Neural-network predictions for known or invented materials:

Task: estimate the ML-DFT (r2SCAN) result for Cr5 P4 [I4/m, tetragonal].
Answer: K$_{0}$ 81 GPa

Task: estimate the ML-r2SCAN+U result for Cr2 H1 O8 Rb2 Zr1 [P1, triclinic].
Answer: K$_{0}$ 47.8 GPa

Task: estimate the ML-r2SCAN+U result for Ba1 Fe2 O14 P2 V2 [P2/m, monoclinic].
Answer: K$_{0}$ 80 GPa

Q: What does ML-r2SCAN+U give for Al1 Br5 Mn1 [C2/m, monoclinic]?
A: The K$_{0}$ is 10.3 GPa.